pretty sure the ML-estimated atomic volume of AlCl5O2S2Te is 24 Å³ per atom

The material of interest, AsNb2PSe10, has an ML-estimated atomic volume of 26.4 Å³.

CaLa4O7 has a room-temperature ML-estimated atomic volume of 15.3 Å³ per atom.

By comparison, the ML-estimated atomic volume Ω of MgCu1.75Cd0.25O3 is 10.10 Å³.

Room-temperature ML-estimated volume per atom of YNiW2O8: 11.59 Å³

ClGeH3Si4 has an ML-estimated volume per atom of 19.01 Å³.

The ML-estimated volume per atom of Fe2Mg4O13Si3 lies near 10.1 Å³.

Typical value at room temperature, ML-estimated average atomic volume of H2O6V2Zr: 9.5 Å³

B4CaF3O6Tl displays an ML-estimated average volume per atom of 12.8 Å³.

Actually the ML-estimated volume per atom of Li2CaSnF8 is 12.3 Å³.

The ML-estimated volume per atom V₀ of As2F12O2SSe8Zr2, for what it's worth, is 19.5 Å³.

Product: K6Si2Te7
ML-estimated average atomic volume: 40 Å³ per atom